Values estimated by a neural network for materials that may not exist (not first-principles results)

With ML-r2SCAN+rVV10, we obtain for the ZnSnSe₂ (11-20) surface (space group P3m1) a surface energy γ of 0.39 J m⁻².
With ML-r2SCAN+rVV10, we obtain for the RuAl(110)–SnO₂(110) (rutile type) interface (remark: this method failed a lab check) an interfacial cleavage energy of 1.99 J m⁻².
Calculations on the Y₂Ti₆Cu₂Ir₃Pt₇ (001) surface (space group P4/mmm) with ML-DFT (r2SCAN) yield a surface energy γ of 1.48 J m⁻².
With ML-r2SCAN and r2SCAN+rVV10, we obtain for CaSn3S4 (space group Pm) an ε_∞ of 12.4.
Calculations on the CaZrO₃/Ba₀.₅Sr₀.₅Sn₀.₇₅Ge₀.₂₅O₃ interface, pseudomorphic on SrHf₀.₂₅Ti₀.₇₅O₃(001) with an ML model of a dielectric-dependent hybrid + spin-orbit coupling (remark: this method failed a lab check) yield a conduction band offset of Ba₀.₅Sr₀.₅Sn₀.₇₅Ge₀.₂₅O₃ with respect to CaZrO₃ of -2.97 eV.
Calculations on a Zr₃Si₂/Ga₂AsSb(001) Schottky contact with ML-r2SCAN with HSE06 band edges (remark: this method failed a lab check) yield a Schottky barrier height for electrons of 0.11 eV.
With ML-DFT (r2SCAN), we obtain for Ca₃Pt₄Ga₂ (space group C2/m) an estimated electronic band gap of 0.00 eV.
Calculations on the CoPt₉ (221) surface (space group Cmc2₁) with ML-RPBE yield a H adsorption energy (RPBE) of -0.39 eV.
Calculations on a-Ge₅₅Te₃₀S₁₅ with ML-r2SCAN with HSE06's shift (remark: a learned potential made the glass; this method failed a lab check) yield an estimated optical gap E_opt from Tauc extrapolation of 0.38 eV.
Calculations on Pd₂Si(0001) (P-62m) on top of KAlF₄(001) (P4/mbm), fit 2 with ML-r2SCAN+rVV10 with HSE06 band edges (remark: this method failed a lab check) yield a Schottky barrier height for electrons of 5.17 eV.
With ML-DFT (r2SCAN), we obtain for the (30-31) surface of La2Mn3Pt4Ga3 (space group P6/mmm) a surface energy γ of 1.30 J m⁻².
With ML-DFT (r2SCAN), we obtain for the Mg₅Pt₂Ga₂O₅ (110) surface (space group I4/mmm) a surface energy γ of 1.08 J m⁻².
Calculations on an a-Nb₀.₉Ta₀.₁O₂.₅ gate dielectric on 1L MoTe₂ with ML-r2SCAN with hybrid band edges (remark: a learned potential made the glass; this method failed a lab check) yield a conduction band offset of Nb₀.₉Ta₀.₁O₂.₅ with respect to MoTe₂ of -0.26 eV.
Calculations on Sr₃Tm₂Si₅ (space group P2₁/m) with ML-DFT (r2SCAN) yield a heat of formation of -0.64 eV atom⁻¹.
With ML-DFT (r2SCAN), we obtain for YZn2AlSe5 (space group R3m) a shear modulus μ of 22.3 GPa.
With ML-DFT (r2SCAN), we obtain for Pt₃Tc/a-HfO₂ (remark: a learned potential made the glass; this method failed a lab check) an effective gate work function φ_m,eff of 4.83 eV.
Calculations on Sm₄Bi₃Sb₉Se₂₄ (space group P2₁) with ML-r2SCAN+rVV10 (remark: without LO-TO splitting) yield a highest Γ-point phonon frequency of 231 cm⁻¹.
With ML-r2SCAN+rVV10, we obtain for a-Si₀.₈₈Ca₀.₁₂O₀.₅₄₅N₀.₈₉ (remark: a learned potential made the glass) a density of 2.85 g/cm^3.
With ML-DFT (r2SCAN), we obtain for Li₃Mg₈ (space group R-3m) a plasma frequency ω_p of 5.73 eV.
With ML-DFT (r2SCAN), we obtain for Pd₉Bi₂Te (space group P4/mmm) a room-temperature resistivity of 52 micro-ohm cm.
Calculations on orthorhombic perovskite bismuth indate (space group Pna2₁) with ML-r2SCAN+U (remark: without LO-TO splitting) yield a highest Γ-point phonon frequency of 607 cm⁻¹.
With ML-DFT (r2SCAN), we obtain for a TiIr/3C-SiC(110) Schottky contact a γ_int of 1.48 J m⁻².
With ML-r2SCAN on a learned potential's paths, we obtain for O diffusion via vacancies in PuO₂ (plutonium dioxide) (space group Fm-3m) (ion charge: -2, path: the easiest) an activation energy for migration of 0.60 eV.
With ML-r2SCAN+rVV10 with HSE06 band edges, we obtain for V(110) on LiGaO2(010) (β-NaFeO2 structure) a Schottky barrier height for electrons of 0.81 eV.